Output of a DFT surrogate for real and hypothetical materials

| formula | symmetry | theory | absorption of a small sphere in water (400 to 700 nm) [μm²/μm³] |
|---|---|---|---|
| La6Ga2CuW3 | P-3m1 | ML-DFT-r2SCAN | 14 |
| Mg8Al12Ni4Ag4IrPt3 | P-62m | ML-DFT-r2SCAN | 17 |
| CrMg2Ni | I-4m2 | ML-DFT-r2SCAN | 14 |
| La5Si3 | Fmmm | ML-DFT-r2SCAN | 16 |